ML estimates for possibly hypothetical materials (not calculations)

ML-r2SCAN+U+rVV10 gives Tl3Co2Br8 [P-1] a plasma frequency of 0.97 eV.